Estimates, from a fitted model

Columns: ML-estimated volume per atom [Å³]; ML-estimated formation enthalpy [eV/atom]; ML-estimated melting temperature [kelvin]; ML-estimated elastic modulus [GPa]
Na2NiH6C4Al4O3 is 11.77 -0.92 1000 78
Gd2Sb is 28.7 -1.02 2000 80
Nb9Os2Pt is 16.96 -0.31 2400 280
SrAlBO4 is 13.39 -3.26 1800 100
Ba2HgSbMo2S9 is 25.2 -1.06 1200 42
elpasolite HoNaRb2F6 is 17.24 -3.60 1300 52
CuTbGe is 19.11 -0.70 1600 130
PtNaRbH6O6 is 10.48 -1.19 730 47
MnSi2Fe2 is 11.91 -0.33 1500 250
Na3GaBi4O9 is 15.45 -1.54 1100 68
CsNa5C6O6Cl2 is 16.37 -1.38 850 32
Nb2Pr4Cr is 26.2 0.02 1000 47
Pm-3n V3Os is 13.68 -0.35 2300 300
CoCr2Te2S2O14 is 12.72 -1.60 1200 90
Ho3As6Rh8 is 16.25 -0.90 1800 180
Zr3Li2SF12 is 12.93 -3.64 1100 80
KLiCaP2O7 is 13.37 -2.86 1300 67
Os3HfC4 is 10.85 -0.12 2500 400
Mg7As2H8Se16 is 21.2 -0.66 770 30
K2CsH4Br3O2 is 21.9 -1.47 570 17
MnZrSm2O6 is 13.03 -3.44 2200 180
GeMoO3F2 is 12.94 -2.24 1100 110
NiH12Si4O8 is 10.66 -1.26 460 29
CuSb4Pb3F22 is 15.14 -2.32 710 38
MgNaH4SeO6F is 10.43 -1.62 730 57
Zr3P2 is 18.34 -1.38 2300 190
H5C6NBrF is 11.89 -0.14 480 12
C4H2O2NSeBr is 14.57 -0.17 500 16
VAsRu is 14.75 -0.43 1700 170
Immm Er2CdPt2 is 21.0 -1.01 1800 110
PbC2O3N8F6 is 14.27 -0.67 370 17
Ga2Ca5Sb6 is 28.9 -0.85 1300 62